# Surrogate-model predictions (not first-principles results)

With ML-r2SCAN, we obtain for samarium oxysulfide (space group #164) a transverse elastic wave velocity v$_t$ of 3.10 km s⁻¹. Calculations on (ClSr$_2$)RuI$_6$ (space group #128) with ML-r2SCAN+rVV10 yield a transverse elastic wave velocity v$_t$ of 1.48 km s⁻¹. With ML-r2SCAN, we obtain for Zn$_{28}$Ni$_3$Ir$_6$Pt$_3$Se (space group #51) a transverse elastic wave velocity v$_t$ of 2.13 km s⁻¹. With ML-r2SCAN, we obtain for Na$_{23}$Nb$_8$O$_{32}$ (space group #8) a transverse elastic wave velocity v$_t$ of 3.28 km s⁻¹. Calculations on SrCa$_2$Ga$_2$Si$_2$ (space group #71) with ML-r2SCAN yield a transverse elastic wave velocity v$_t$ of 3.45 km s⁻¹. With ML-r2SCAN, we obtain for Tc$_8$Hf$_3$OS$_3$ (space group #166) a transverse elastic wave velocity v$_t$ of 2.80 km s⁻¹. With ML-r2SCAN, we obtain for SbPIr2 (space group C2/c) a transverse elastic wave velocity v$_t$ of 2.39 km s⁻¹. Calculations on Ca$_3$Cu (space group #221) with ML-r2SCAN yield a transverse elastic wave velocity v$_t$ of 2.21 km s⁻¹. With ML-r2SCAN, we obtain for ZrNiAl$_3$ (space group #62) a transverse elastic wave velocity v$_t$ of 4.04 km s⁻¹. With ML-r2SCAN, we obtain for Al$_4$Zn$_3$Cu$_2$Rh$_3$ (space group #139) a transverse elastic wave velocity v$_t$ of 2.86 km s⁻¹. Calculations on PdCuSn$_2$ (space group #63) with ML-r2SCAN yield a transverse elastic wave velocity v$_t$ of 1.84 km s⁻¹. Calculations on GaTiV2O6 (space group R3) with ML-r2SCAN+U yield a transverse elastic wave velocity v$_t$ of 3.77 km s⁻¹.